Surrogate-model predictions

ML-BEEF-vdW, on RPBE's structures predicts that the (103) surface of LaMg2Al2 [I4/mmm] has an O adsorption energy (BEEF-vdW) of -2.24 eV.

an ML model of the study of adsorption in HSE06 (starting from r²SCAN's structures) gives the (211) surface of Sc8Ru2Zn [Imm2] a CO adsorption energy (HSE06) of -3.09 eV.

an ML model of the study of adsorption in HSE06+D4 (starting from r²SCAN's structures) predicts that the (100) surface of InGaTeO6 [P42nm] has a NH3 adsorption energy (HSE06+D4) of -1.71 eV.

an ML model of the study of adsorption in HSE06 (starting from r²SCAN's structures) predicts that a Cu1 Li2 Sb1(0 0 1) slab [P4/nmm] has a DFT-HSE06 adsorption energy of atomic oxygen of 0.56 eV.

ML-RPBE predicts that an Os1 P3 Ru2 Ti3(1 2 4) slab [Amm2] has a RPBE ΔE_ads(*H) of -0.86 eV.

ML-RPBE predicts that an Ir5 Mn1(1 3 1) slab [Cmmm] has a RPBE ΔE_ads(*O) of 0.48 eV.

ML-RPBE predicts that a Fe1 Pt5(1 3 1) slab [Cmmm] has a RPBE ΔE_ads(*O) of 1.04 eV.

ML-RPBE predicts that an Au1 Mn1 P1 Ti1(0 0 1) slab [P4/nmm] has a RPBE ΔE_ads(*H) of 0.13 eV.

ML-BEEF-vdW, on RPBE's structures gives a Ca8 Nb1 V7(1 0 0) slab [Fm-3m] an O adsorption energy (BEEF-vdW) of -3.01 eV.

ML-RPBE gives a B2 Co1 Ta2(1 1 2) slab [Immm] a RPBE ΔE_ads(*N) of -1.46 eV.

an ML model of the study of adsorption in HSE06 (starting from r²SCAN's structures) predicts that a La2 Sn3 Te6(0001) slab [R-3m] has a DFT-HSE06 adsorption energy of atomic oxygen of 1.91 eV.

ML-RPBE gives an Ir2 Nb1(11-21) slab [P6222] a RPBE ΔE_ads(*O) of -1.02 eV.

ML-r2SCAN predicts that the (113) surface of Hf2ZrTaN [P4/mmm] has a r2SCAN-calculated fluorine adsorption energy ΔE_F of -2.99 eV.

ML-RPBE predicts that a Pt3 Sc2 Si5(0 1 0) slab [Cmc21] has a RPBE ΔE_ads(*H) of -0.04 eV.

an ML model of the study of adsorption in HSE06+D4 (starting from r²SCAN's structures) predicts that an As1 Se1(1 0 0) slab [Fm-3m] has a CO adsorption energy (HSE06+D4) of -0.19 eV.

ML-RPBE gives an As20 Cr15 Zn1(0 1 0) slab [Cmmm] an adsorption energy of COOH calculated with the RPBE functional of -0.35 eV.

ML-RPBE gives a Pt1 Sc1 Zn1 Zr1(0 1 1) slab [Pmmm] a RPBE ΔE_ads(*C) of 1.58 eV.

an ML model of the study of adsorption in HSE06+D4 (starting from r²SCAN's structures) predicts that the (20-21) surface of Ge3SiTe5 [P3m1] has an energy change on hydrogen adsorption using the HSE06 hybrid functional with Grimme's D4 dispersion of -0.26 eV.

an ML model of the study of adsorption in HSE06+D4 (starting from r²SCAN's structures) gives an Au2 Ge2 La1(0 0 1) slab [P21/c] an energy change on chlorine adsorption using the HSE06 hybrid functional with Grimme's D4 dispersion of -1.64 eV.

ML-RPBE predicts that the (001) surface of Ca2Al [Pnma] has a RPBE ΔE_ads(*H) of -0.56 eV.

ML-r2SCAN predicts that the (104) surface of Ti4Co5Al [P4/mmm] has an E_ads of CO (r2SCAN) of -2.65 eV.

an ML model of the study of adsorption in HSE06+D4 (starting from r²SCAN's structures) predicts that an Au1 Be1 Cu1 S4 Si1(1 1 0) slab [I-4] has a CO adsorption energy (HSE06+D4) of -0.90 eV.

ML-r2SCAN gives the (100) surface of MgSc6N8 [Fm-3m] an E_ads of CO (r2SCAN) of -1.99 eV.

ML-r2SCAN predicts that the (10-12) surface of Hf4TiGa2Rh3 [P3] has an E_ads of H2O (r2SCAN) of -1.10 eV.

ML-BEEF-vdW, on RPBE's structures gives a Te1 Zn1(0001) slab [R-3m] a BEEF-vdW adsorption energy of OOH of 4.60 eV.

ML-r2SCAN gives a Hf1 N1 Ti1(11-20) slab [P3m1] a r2SCAN-calculated oxygen adsorption energy ΔE_O of -3.58 eV.

an ML model of the study of adsorption in HSE06+D4 (starting from r²SCAN's structures) predicts that a Be31 C16 Zn1(3 1 0) slab [I-43m] has an energy change on oxygen adsorption using the HSE06 hybrid functional with Grimme's D4 dispersion of -0.97 eV.

an ML model of the study of adsorption in HSE06 (starting from r²SCAN's structures) predicts that an Al1 Nb6 Ru2(3 1 -1) slab [C2/m] has a CO adsorption energy (HSE06) of -2.68 eV.

ML-RPBE predicts that the (0001) surface of Pd2Ga3Ce2Bi4 [R-3m] has an adsorption energy of OOH calculated with the RPBE functional of 3.56 eV.

ML-RPBE gives an Al3 Zn4 Zr1(10-11) slab [R3] an adsorption energy of OH calculated with the RPBE functional of -0.92 eV.

an ML model of the study of adsorption in HSE06+D4 (starting from r²SCAN+rVV10's structures) predicts that the (100) surface of ErPtGa [Pnma] has an energy change on oxygen adsorption using the HSE06 hybrid functional with Grimme's D4 dispersion of -1.84 eV.

an ML model of the study of adsorption in HSE06 (starting from r²SCAN's structures) predicts that an Al5 Cr2 Hf1(1 0 9) slab [I4/mmm] has a DFT-HSE06 adsorption energy of atomic oxygen of -1.90 eV.